Predictions of a model fitted to DFT for materials that may not exist:

ML-r2SCAN with HSE06 band edges predicts that a substitutional manganese impurity at the lithium site (MnLi) in LiRhWO$_{5}$ (space group R$\bar{3}$m) (in the growth that favours it most) (remark: further charges may be stable) has a formation energy for E$_{F}$ in the middle of the band gap of 0.54 eV.
ML-r²SCAN gives a (1 0 0)-oriented RbBaBi surface (space group Pbca) an ionization potential (IP) of 2.28 eV.
ML-HSE06+D3 gives Be$_{4}$Si (space group I4/m) a predicted band gap E$_{g}$ of 0.00 eV.
ML-r2SCAN+D3 gives amorphous Si–As–Te (18 at.% Si, 15 at.% As and 67 at.% Te) (remark: a learned potential made the glass) a predicted electronic band gap ignoring tail states of 1.14 eV.
ML-r2SCAN+rVV10 gives Si$_{2}$N$_{2}$O(010) deposited on Mo$_{2}$GaC(10$\bar{1}$0) (remark: this method failed a lab check) an ideal work of separation (W$_{sep}$) of 1.72 J m⁻².
ML-r2SCAN+rVV10 gives TlNdSe$_{2}$ (space group R$\bar{3}$m) an electron effective mass m* of 0.81 m_e.
ML-HSE gives amorphous Si59Y24V17 oxide (remark: a learned potential made the glass) a predicted E$_{gap}$ (incl. tail states) of 4.56 eV.
ML-r²SCAN predicts that FeSnSi (space group C2/m) has a predicted band gap E$_{g}$ of 0.00 eV.
ML-r2SCAN+rVV10 predicts that BaIn$_{2}$Se$_{4}$ (space group Cccm) (remark: without LO-TO splitting) has an ω$_{max}$(Γ) of 244 cm^-1.
ML-r²SCAN predicts that a (1 0 $\bar{1}$)-oriented Cr$_{5}$NiHf$_{6}$ surface (space group P2/m) has a surface energy of 2.01 J m⁻².
ML-r²SCAN gives the Nb$_{3}$Tc/amorphous HfO$_{2}$ interface (remark: a learned potential made the glass; this method failed a lab check) an EWF of 3.78 eV.
ML-HSE gives a substitutional magnesium impurity at the gallium site (MgGa) in CuGa$_{2}$AsSe$_{2}$ (space group I$\bar{4}$m2) (remark: further charges may be stable) a (0/−) thermodynamic transition level above the valence band edge of 0.05 eV.
ML-r²SCAN gives LiAgH$_{2}$ (space group R$\bar{3}$m) a predicted band gap E$_{g}$ of 1.15 eV.
ML-r²SCAN predicts that gallium vanadate (space group Pc) has an optical permittivity ε$_{opt}$ of 2.81.
ML-r²SCAN predicts that LaGeSbO$_{6}$ (space group P312) has an average linear thermal expansion coefficient at 300 K of 4.1 ppm/°C.
ML-r²SCAN predicts that LaAl3S6 (space group P21/m) (at 300 K) has an isotopically pure lattice thermal conductivity of 2.46 W m⁻¹ K⁻¹.